Machine-learning estimates, not calculations

We ran ML-estimated HSE06 on S on O's site next to Se on O's site in α-quartz SiO2 and found that its binding energy (positive if they attract) (S_O(+1) + Se_O(+1) → S_O–Se_O(+2)) is 0.76 eV.

We ran surrogate HSE06 on P at a Zr site paired with Si at a Hf site in HfZrO4 in Pc (an ordered alloy) (remark: shallow levels aren't counted) and found that its ε(+2/+1) − E_V is 0.9 eV.